{"compound": "trigonal Co₁₆Ge₇Hf₆", "space_group": "P3̄m1", "method": "ML-r²SCAN", "vibrational free energy F_vib at T = 1000 K [meV/atom]": -350}
{"compound": "orthorhombic AsS₂Sc₃", "space_group": "Immm", "method": "ML-r²SCAN", "vibrational free energy F_vib at T = 1000 K [meV/atom]": -328}
{"compound": "monoclinic Br₂H₂O₃Pb₃", "space_group": "C2/m", "method": "ML-r²SCAN", "vibrational free energy F_vib at T = 1000 K [meV/atom]": -335}
{"compound": "tetragonal FeO₆Ta₂", "space_group": "P4₂/mnm", "method": "ML-r²SCAN+U", "vibrational free energy F_vib at T = 1000 K [meV/atom]": -221}
{"compound": "orthorhombic CuO₂Zn", "space_group": "Immm", "method": "ML-r²SCAN", "vibrational free energy F_vib at T = 1000 K [meV/atom]": -253}
{"compound": "Sr8Zn3CrO16", "space_group": "Pnma", "method": "ML-r²SCAN+U", "vibrational free energy F_vib at T = 1000 K [meV/atom]": -281}
{"compound": "MgZnS2", "space_group": "P3m1", "method": "ML-r²SCAN+rVV10", "vibrational free energy F_vib at T = 1000 K [meV/atom]": -322}
{"compound": "orthorhombic BiSbZr₂", "space_group": "Cccm", "method": "ML-r²SCAN", "vibrational free energy F_vib at T = 1000 K [meV/atom]": -449}
{"compound": "tetragonal In₂Sc", "space_group": "I4₁/amd", "method": "ML-r²SCAN", "vibrational free energy F_vib at T = 1000 K [meV/atom]": -463}
{"compound": "BaMo3Te3", "space_group": "P63/m", "method": "ML-r²SCAN+rVV10", "vibrational free energy F_vib at T = 1000 K [meV/atom]": -441}
{"compound": "monoclinic Cu₂O₄W", "space_group": "C2/c", "method": "ML-r²SCAN+rVV10", "vibrational free energy F_vib at T = 1000 K [meV/atom]": -268}
{"compound": "cubic O₃Se₄", "space_group": "Fd3̄m", "method": "ML-r²SCAN", "vibrational free energy F_vib at T = 1000 K [meV/atom]": -342}
{"compound": "cubic Pd₃S₄", "space_group": "Fd3̄m", "method": "ML-r²SCAN", "vibrational free energy F_vib at T = 1000 K [meV/atom]": -325}
{"compound": "orthorhombic Al₅As₃S₃", "space_group": "Pmm2", "method": "ML-r²SCAN+rVV10", "vibrational free energy F_vib at T = 1000 K [meV/atom]": -295}
{"compound": "monoclinic FeLuO₃", "space_group": "C2/c", "method": "ML-r²SCAN+U", "vibrational free energy F_vib at T = 1000 K [meV/atom]": -236}
{"compound": "hexagonal CaO₆PdW", "space_group": "P6/mmm", "method": "ML-r²SCAN", "vibrational free energy F_vib at T = 1000 K [meV/atom]": -209}
{"compound": "NaMnAsS4", "space_group": "Imma", "method": "ML-r²SCAN", "vibrational free energy F_vib at T = 1000 K [meV/atom]": -369}
{"compound": "rhombohedral SbSe₃Y", "space_group": "R3m", "method": "ML-r²SCAN+rVV10", "vibrational free energy F_vib at T = 1000 K [meV/atom]": -470}
{"compound": "monoclinic Gd₃O₆Sr", "space_group": "P2/m", "method": "ML-r²SCAN", "vibrational free energy F_vib at T = 1000 K [meV/atom]": -300}
{"compound": "W5Si3", "space_group": "I4/mcm", "method": "ML-r²SCAN", "vibrational free energy F_vib at T = 1000 K [meV/atom]": -336}
{"compound": "MnSO4", "space_group": "Pnma", "method": "ML-r²SCAN+U", "vibrational free energy F_vib at T = 1000 K [meV/atom]": -173}
{"compound": "trigonal AlIrO₆Zn", "space_group": "P3̄1c", "method": "ML-r²SCAN", "vibrational free energy F_vib at T = 1000 K [meV/atom]": -189}
{"compound": "Cu2InPSe4", "space_group": "I-4", "method": "ML-r²SCAN", "vibrational free energy F_vib at T = 1000 K [meV/atom]": -440}
{"compound": "Fe2P2O7", "space_group": "P21/c", "method": "ML-r²SCAN+U", "vibrational free energy F_vib at T = 1000 K [meV/atom]": -165}
{"compound": "MnSnMoO6", "space_group": "C2/c", "method": "ML-r²SCAN+U", "vibrational free energy F_vib at T = 1000 K [meV/atom]": -204}
{"compound": "orthorhombic LaMg₂", "space_group": "Cmmm", "method": "ML-r²SCAN", "vibrational free energy F_vib at T = 1000 K [meV/atom]": -441}
{"compound": "orthorhombic Li₂S₂Sr", "space_group": "Pnma", "method": "ML-r²SCAN", "vibrational free energy F_vib at T = 1000 K [meV/atom]": -307}
{"compound": "monoclinic O₄Ru₂Sr", "space_group": "P2₁/m", "method": "ML-r²SCAN", "vibrational free energy F_vib at T = 1000 K [meV/atom]": -219}
{"compound": "triclinic Cl₃Cs₂F₁₈Fr", "space_group": "P1̄", "method": "ML-r²SCAN", "vibrational free energy F_vib at T = 1000 K [meV/atom]": -376}
{"compound": "triclinic Cu₂Re₈V₁₁Zn", "space_group": "P1̄", "method": "ML-r²SCAN", "vibrational free energy F_vib at T = 1000 K [meV/atom]": -332}
{"compound": "orthorhombic AsCuMnO₄", "space_group": "Imma", "method": "ML-r²SCAN", "vibrational free energy F_vib at T = 1000 K [meV/atom]": -232}
{"compound": "monoclinic CaCo₂Cu₂O₆", "space_group": "P2₁/c", "method": "ML-r²SCAN", "vibrational free energy F_vib at T = 1000 K [meV/atom]": -187}